Estimates for ideal, clean interfaces

When a film of Fe (110) [Im-3m] on AlGaN$_{2}$ (010) [Pmc2$_{1}$] [wurtzite (10-10)] is calculated with ML-r²SCAN+rVV10 (remark: this method failed a lab check: work of separation), the work of separation is 2.44 J/m².

When Fm-3m Pt(111) on Cmcm NiB(110) is calculated with ML-r²SCAN+rVV10, the work of separation is 3.62 J/m².

We ran ML-r²SCAN+rVV10 on R-3m Y2C(0001) on R-3m PdCoO2(01-12) and found that its work of separation is 4.01 J/m².

When a film of CdCN$_{2}$ (01-12) [R-3m] on SrMg$_{2}$N$_{2}$ (10-11) [P-3m1] is calculated with ML-r²SCAN+rVV10, the work of separation is 0.93 J/m².

When Pnma SrNbO3(010) on Pm-3m KMgF3(100) is calculated with ML-r²SCAN+rVV10 (remark: this method failed a lab check: work of separation), the work of separation is 2.05 J/m².

When a film of Sr$_{2}$Ru$_{3}$O$_{10}$ (10-1) [C2/m] on Al (100) [Fm-3m] is calculated with ML-r²SCAN+rVV10, the work of separation is 3.87 J/m².

When a film of YH$_{2}$ (111) [Fm-3m] on YSi$_{2}$ (103) [I4$_{1}$/amd] is calculated with ML-r²SCAN+rVV10, the work of separation is 1.46 J/m².

We ran ML-r²SCAN+rVV10 on a film of Cr$_{3}$C$_{2}$ (001) [Pnma] on Sr$_{2}$TiO$_{4}$ (001) [I4/mmm] (remark: this method failed a lab check: work of separation) and found that its work of separation is 1.34 J/m².

We ran ML-r²SCAN+rVV10 on P6222 TaGe2(10-10) on Fm-3m YH2(111) and found that its work of separation is 2.02 J/m².

We ran ML-r²SCAN+rVV10 on a film of RbLuSe$_{2}$ (10-14) [R-3m] on Li$_{3}$Sb (111) [Fm-3m] and found that its work of separation is 0.59 J/m².

We ran ML-r²SCAN+rVV10 on a film of NbGe$_{2}$ (0001) [P6$_{2}$22] on InP (100) [F-43m] (remark: this method failed a lab check: work of separation) and found that its work of separation is 2.06 J/m².

When R-3m Bi4Se3(0001) on I4/mmm TiAl3(001) is calculated with ML-r²SCAN+rVV10, the work of separation is 1.81 J/m².